Formula; Space group; System; Method; Remark; Result
CdSnHgTe3; R3m; -; ML-r2SCAN+rVV10; -; low-frequency dielectric constant 34.7
Sb3GaS6; R3m; -; ML-HSE06+D3; -; predicted E_gap 1.01 eV
amorphous SiO2/HfO2 with a mixed-oxide dipole layer (50% Lu, 50% Ga); -; -; ML-r2SCAN; "a learned potential made the glass; this method failed a lab check; the HfO2 is largely crystalline"; Vth shift -0.083 V
In6Ni2Cu; Immm; -; ML-r2SCAN; -; predicted E_gap 0.00 eV
non-crystalline As-S-Ga (27 at.% S and 23 at.% Ga, balance As); -; -; ML-r2SCAN+rVV10; a learned potential made the glass; Young's modulus 41.0 GPa
ThHf7O16; P-1; (10-1) surface plane; ML-r2SCAN; -; E_surf 1.29 J m-2
FeRe3; P63/mmc; -; ML-r2SCAN; -; ρ(300 K) 37.0 uOhm cm
non-crystalline Zr-Si-Ta-Hf-O (cation ratio Zr:Si:Ta:Hf = 42:24:19:15); -; -; ML-r2SCAN with HSE06's shift; "a learned potential made the glass; this method failed a lab check"; predicted Tauc band gap 5.10 eV
CmP; Fm-3m; (110) surface; an ML model of the study of adsorption in HSE06+D4 (starting from r2SCAN's structures); -; energy of adsorption of sulfur from D4-corrected HSE06 -0.88 eV
Mg3SnO5; Cmcm; -; ML-HSE06; -; E_form -2.33 eV per atom
amorphous Hf87Ni13 oxynitride with 31% N; -; -; ML-r2SCAN+rVV10; a learned potential made the glass; Young's modulus 158 GPa
Mg5Ga; R32; (0001) surface plane; ML-RPBE; -; RPBE adsorption energy of C 3.17 eV
HfTa2In2B3; Pm; -; ML-PBEsol+SOC; -; ρ(300 K) 18.6 uOhm cm
Ra3Nb2O7; Pmma; -; ML-r2SCAN; -; free-carrier plasma frequency 2.85 eV
tetragonal ditungsten boride (001)/orthorhombic PtGeSe(010); -; -; ML-r2SCAN+rVV10 with HSE06 band edges; this method failed a lab check; φBn 0.19 eV
amorphous Ge28Si23S49; -; -; ML-r2SCAN+rVV10; a learned potential made the glass; formation energy E_f -0.34 eV per atom